Surrogate-model predictions

1. CuAu-I ordered In0.5Ga0.5As (space group P-4m2), manganese replacing indium next to boron replacing gallium, an ordered alloy: ML-estimated HSE06 binding energy for EF = Ev + Eg/2 (positive means attraction) -0.05 eV